ML estimates for known or invented materials (not first-principles results)

ML-r2SCAN+rVV10 run on Mn8V12Cr10Se18S27 (space group P-6m2) finished: lowest plasma frequency = 0.30 eV
ML-r2SCAN meta-GGA run on tetragonal Ni5Si4 (space group I4/mmm, no. 139) finished: lowest plasma frequency = 3.22 eV